Na2MnCl4 (space group Imma) / ML-r2SCAN+U shifted to the HSE06 gap / ideal PCE at 0.5 μm absorber thickness (direct transitions only) 0.0 %
C11H12O2S2 (space group P21) / ML-r2SCAN+rVV10 shifted to the HSE06 gap / ideal PCE at 0.5 μm absorber thickness (direct transitions only) 0.2 %
CsSeO2Br (space group P2_1/m) / ML-r2SCAN shifted to the HSE06 gap / ideal PCE at 0.5 μm absorber thickness (direct transitions only) 6.9 %
BaSb2O4 (space group C2/m) / ML-r2SCAN+rVV10 shifted to the HSE06 gap / ideal PCE at 0.5 μm absorber thickness (direct transitions only) 0.0 %